Estimates only: a machine-learned model predicted what each named method would give, and no value below is a calculation or measurement. Some random noise has been added.

The ML-predicted HSE06 result for the pair binding energy (energy of the isolated neutral defects minus that of the neutral pair) of a pair of adjacent defects in SiGe, ordered as zinc blende (the real alloy is random) comprising Se occupying one Ge site and F on the Ge sublattice is 1.9 eV.
According to ML-predicted HSE06, the defect-pair binding energy for the 1NN complex of N at an interstitial site with Ni occupying one Zn site in ZnS (F-43m) (remark: all defects neutral) equals 3.0 eV.
The table lists the ML-predicted r2SCAN segregation energy (negative when the best interface site is more stable than a site inside the semiconductor) for one Ag atom in an interstitial position where YGe meets Si(111) (remark: an idealized interface) as about -1.05 eV.
For the work of adhesion (energy per area to part the interface into relaxed surfaces, leaving the impurity where the energy is lower) for Rh(111) on LiTaO3(10-10) (lithium niobate structure) with Mg at an areal density of 4.3 nm^-2 trapped beneath the film (remark: this method failed a lab check: a work of adhesion's change between two substrates), the ML-predicted r2SCAN+rVV10 value is 2.19 J/m2.
According to ML-predicted HSE06, the complex binding energy (sum of the two neutral formation energies minus that of the neutral pair) for Zr substituting for Ge paired with the Te_O substitutional defect at nearest-neighbour distance in rutile GeO2 equals about -0.1 eV.
ML-predicted r2SCAN segregation energy (dopant energy at the best interface site minus that inside the semiconductor) for the Al-on-Ge substitution at an interface site in the C49-TiSi2/Ge(001) stack (remark: an idealized interface): about -0.24 eV.
At the ML-predicted HSE06 level, the binding energy for a pair of adjacent defects in germanium comprising one Ru atom in an interstitial position and Ag occupying one Ge site (remark: all defects neutral) is 1.5 eV.
The table lists the ML-predicted r2SCAN segregation energy (final minus initial energy as the dopant leaves the semiconductor interior for the best interface site) for one Se atom in place of a host Si atom at the buried interface of CaPb3-covered Si(001) (remark: an idealized interface) as -2.8 eV.
We report the ML-predicted r2SCAN segregation energy (negative when the best interface site is more stable than a site inside the semiconductor) for substitutional Mg in the interfacial region of VSi2/SiGe(001) (remark: an idealized interface) as about -1.4 eV.
Entry for an interstitial Cl atom at the interface between amorphous Sc0.6La0.4O1.5 and Si(001) (remark: an idealized interface; a learned potential made the glass): ML-predicted r2SCAN segregation energy per atom (most stable interface position minus a position inside the semiconductor) = -4.1 eV.
The segregation energy (negative when the best interface site is more stable than a site inside the semiconductor) that ML-predicted r2SCAN assigns to the Na interstitial at the interface of Ge(110) with an overlayer of Au (remark: an idealized interface) is -0.9 eV.
Turning to Se substituting for O with a single P atom replacing Mg as its nearest neighbour in MgO (Fm-3m), the ML-predicted HSE06 defect binding energy (pair and separate parts all uncharged, positive means bound) amounts to 0.6 eV.
ML-predicted r2SCAN+rVV10 predicts the relaxed separation energy per unit area for Al(111) on MoSi2(101) (molybdenum disilicide structure) with H at a coverage of 0.83 ML trapped beneath the film (remark: this method has passed no lab check, and failed one on pairs that react) to be 1.27 J/m².
Estimated interface segregation energy (lowest-energy interface site minus semiconductor bulk site) for As substituting for Si at the boundary between Si(111) and a film of Lu3Si5 (AlB2 type with ordered vacancies) (remark: an idealized interface) (ML-predicted r2SCAN): -0.5 eV.
Within the ML-predicted r2SCAN approximation, the interfacial dopant segregation energy for the Ti interstitial placed at the Ta2Co-on-Si(001) interface (remark: an idealized interface) takes the value -1.9 eV.
Applied to the 1NN complex of Co occupying one W site with a single Al adatom in monolayer WS2, ML-predicted HSE06 gives the pair binding energy (energy of the isolated neutral defects minus that of the neutral pair) as 3.0 eV.
The ML-predicted r2SCAN prediction for the dopant segregation energy (best interface site relative to the semiconductor interior, negative if the interface is preferred) of substitutional C at the Ca/SiGe(001) interface (remark: an idealized interface) is 0.2 eV.
The ML-predicted HSE06 number for the vacancy-dopant cluster binding energy (amount by which the neutral cluster lies below all its isolated neutral parts) of a cluster of two P and two Ge substituted next to a vacancy in Si (Fd-3m) is 4.14 eV.
